Estimated by a model fitted to DFT

formula & space group & system & theory & migration barrier [eV] \\
\hline
zinc telluride (ZnTe) & - & migration of the C interstitial, neutral charge state & ML-estimated DFT (r2SCAN) & 0.62 \\
strontium titanium oxide (SrTiO$_3$) & I4/mcm, #140 & migration of the Se interstitial, tetragonal, 2+ charge state & ML-estimated DFT (r2SCAN) & 1.2 \\
Si2N2O & Cmc21 & Ti migration by the interstitial mechanism, orthorhombic, charge +3 & ML-hybrid DFT (HSE06) & 0.94 \\
elemental silicon (Si) & - & migration of the Cr interstitial, neutral charge state & ML-DFT (r2SCAN) & 0.85 \\
boron monoarsenide (BAs) & F$\bar{4}$3m, #216 & migration of the Ni$_{B}$–V$_{B}$ pair, zinc-blende, neutral charge state & surrogate DFT (r2SCAN) & 3.47 \\
nickel monosilicide (NiSi) & Pnma, #62 & migration of the Ag$_{Si}$–V$_{Si}$ pair, orthorhombic & ML-estimated DFT (r2SCAN) & 1.79 \\
zirconium oxide (ZrO$_2$) & P2$_1$/c, #14 & migration of the Sb interstitial, monoclinic, 1+ charge state & estimated hybrid DFT (HSE06) & 2.21 \\
yttrium trifluoride (YF$_3$) & Pnma, #62 & migration of the Ge interstitial, orthorhombic, neutral charge state & ML-DFT (r2SCAN) & 0.66 \\
hafnium orthosilicate (HfSiO$_4$) & I4$_1$/amd, #141 & migration of the Sb interstitial, zircon-type, 1+ charge state & ML-DFT (r2SCAN) & 0.59 \\
SiC & F-43m & Sn migration by the interstitial mechanism, 3C, charge 0 & ML-DFT (r2SCAN) & 1.8 \\
HfO2 & Pca21 & Re migration by the interstitial mechanism, polar orthorhombic, charge +2 & ML-predicted hybrid DFT (HSE06) & 2.98 \\
gallium(III) arsenide (GaAs) & - & migration of the Zr interstitial, neutral charge state & ML-DFT (r2SCAN) & 1.72 \\
carbon (C) & Fd$\bar{3}$m, #227 & migration of the Pt interstitial, diamond-cubic, 1+ charge state & estimated DFT (r2SCAN) & 2.91 \\
gallium(III) nitride (GaN) & - & migration of the Si interstitial, neutral charge state & estimated hybrid DFT (HSE06) & 1.27 \\
WSe2 & P63/mmc & Pt migration by the interstitial mechanism, bulk 2H, charge +1 & estimated DFT (r2SCAN) & 1.03 \\
boron nitride (BN) & P6$_3$/mmc, #194 & migration of the Be interstitial, hexagonal, neutral charge state & ML-estimated hybrid DFT (HSE06) & 0.29 \\
calcium difluoride (CaF$_2$) & Fm$\bar{3}$m, #225 & migration of the Mo$_{Ca}$–V$_{Ca}$ pair, fluorite-type, 2+ charge state & surrogate DFT (r2SCAN) & 3.02 \\
lanthanum aluminum oxide (LaAlO$_3$) & R$\bar{3}$c, #167 & migration of the Se interstitial, rhombohedral, neutral charge state & estimated hybrid DFT (HSE06) & 1.19 \\
gallium(III) antimonide (GaSb) & - & migration of the Ta$_{Ga}$–V$_{Ga}$ pair, 2+ charge state & surrogate DFT (r2SCAN) & 1.82 \\
scandium(III) oxide (Sc$_2$O$_3$) & Ia$\bar{3}$, #206 & migration of the Co interstitial, bixbyite, neutral charge state & ML-predicted hybrid DFT (HSE06) & 0.72 \\
YOF & R-3m & B migration by the vacancy mechanism, rhombohedral, on Y's site, paired with a vacancy of Y, charge -3 & surrogate DFT (r2SCAN) & 2.33 \\
aluminium oxide (Al$_2$O$_3$) & R$\bar{3}$c, #167 & migration of the P$_{O}$–V$_{O}$ pair, corundum, 1+ charge state & ML-DFT (r2SCAN) & 2.8 \\
TiSi2 & Fddd & C migration by the vacancy mechanism, C54, on Si's site, paired with a vacancy of Si & surrogate DFT (r2SCAN) & 0.99 \\
titanium mononitride (TiN) & - & migration of the Nb$_{N}$–V$_{N}$ pair & estimated DFT (r2SCAN) & 3.85 \\